Task: estimate the ML-r²SCAN result for tetragonal Ba12Sr (I4/mmm).
Answer: Im ε_inter at ħω = 0.5 eV 50

Q: What does ML-r²SCAN give for rhombohedral Ir30Al2Mg8Hf21 (R-3m)?
A: The Im ε_inter at ħω = 0.5 eV is 66.

Q: What does ML-r²SCAN give for SrLaGa3 (Cmcm)?
A: The Im ε_inter at ħω = 0.5 eV is 27.6.

Q: What does ML-r²SCAN give for hexagonal Sn3ScIrRhLa3 (P-6)?
A: The Im ε_inter at ħω = 0.5 eV is 34.1.

Task: estimate the ML-r²SCAN result for CaNiZn2 (Cmcm).
Answer: Im ε_inter at ħω = 0.5 eV 76

Q: What does ML-r²SCAN give for triclinic Ag4GaAlMg2Se8 (P-1)?
A: The Im ε_inter at ħω = 0.5 eV is 13.7.

Task: estimate the ML-r²SCAN result for tetragonal Os4ThNa2Si2P2 (P4/nmm).
Answer: Im ε_inter at ħω = 0.5 eV 21.8

Task: estimate the ML-r²SCAN result for trigonal Au6PdIrNiMg (P-3m1).
Answer: Im ε_inter at ħω = 0.5 eV 87

Task: estimate the ML-r²SCAN result for tetragonal Zn2Sr3Be (P4/mmm).
Answer: Im ε_inter at ħω = 0.5 eV 62

Task: estimate the ML-r²SCAN result for tetragonal Ir2Nb3 (I4/mmm).
Answer: Im ε_inter at ħω = 0.5 eV 87

Task: estimate the ML-r²SCAN result for tetragonal Fe4Zr5As (P4/mmm).
Answer: Im ε_inter at ħω = 0.5 eV 60

Q: What does ML-r²SCAN give for DyErSc6S6 (P3m1)?
A: The Im ε_inter at ħω = 0.5 eV is 65.

Q: What does ML-r²SCAN give for orthorhombic Ru5Ta2P (Pbam)?
A: The Im ε_inter at ħω = 0.5 eV is 45.0.

Q: What does ML-r²SCAN give for monoclinic Zn4Cu2Fe3 (C2/m)?
A: The Im ε_inter at ħω = 0.5 eV is 61.

Task: estimate the ML-r2SCAN+rVV10 result for monoclinic Cu4In2Hf3Te9 (C2/m).
Answer: Im ε_inter at ħω = 0.5 eV 3.72

Task: estimate the ML-r²SCAN result for cubic InAgCaY (F-43m).
Answer: Im ε_inter at ħω = 0.5 eV 44.0

Task: estimate the ML-r²SCAN result for orthorhombic Au5Y6Sb (Immm).
Answer: Im ε_inter at ħω = 0.5 eV 75

Task: estimate the ML-r²SCAN result for orthorhombic U2BiPt7Pd2 (Cmmm).
Answer: Im ε_inter at ħω = 0.5 eV 78

Task: estimate the ML-r²SCAN result for CoPd2Pt (P63/mmc).
Answer: Im ε_inter at ħω = 0.5 eV 86

Q: What does ML-r²SCAN give for PtZn2Sc6 (Immm)?
A: The Im ε_inter at ħω = 0.5 eV is 58.

Task: estimate the ML-r²SCAN result for orthorhombic Mg2Au2La3Ge4 (Immm).
Answer: Im ε_inter at ħω = 0.5 eV 26.2

Q: What does ML-r²SCAN give for Sc8PSe4S3 (I4122)?
A: The Im ε_inter at ħω = 0.5 eV is 58.

Task: estimate the ML-r²SCAN result for tetragonal CuPdNiTi (I-4m2).
Answer: Im ε_inter at ħω = 0.5 eV 6.5

Q: What does ML-r²SCAN give for tetragonal Sc3Mg5 (P4/mmm)?
A: The Im ε_inter at ħω = 0.5 eV is 74.

Task: estimate the ML-r²SCAN result for monoclinic PtAuMg4 (Cm).
Answer: Im ε_inter at ħω = 0.5 eV 81

Q: What does ML-r²SCAN give for RhTiBi4 (I4/mcm)?
A: The Im ε_inter at ħω = 0.5 eV is 70.

Q: What does ML-r²SCAN give for PrCu6O8I (Fm-3m)?
A: The Im ε_inter at ħω = 0.5 eV is 10.4.

Q: What does ML-r²SCAN give for tetragonal Sr2Si4PtAu3 (I4/mmm)?
A: The Im ε_inter at ħω = 0.5 eV is 63.

Task: estimate the ML-r²SCAN result for tetragonal Ga3MgLa (I-4m2).
Answer: Im ε_inter at ħω = 0.5 eV 52

Q: What does ML-r²SCAN give for tetragonal Ag5Ba2Si3 (P4mm)?
A: The Im ε_inter at ħω = 0.5 eV is 42.7.

Task: estimate the ML-r²SCAN result for Ir2AgSn (Fm-3m).
Answer: Im ε_inter at ħω = 0.5 eV 20.6

Task: estimate the ML-r²SCAN result for YK2Cu6 (P6/mmm).
Answer: Im ε_inter at ħω = 0.5 eV 42.8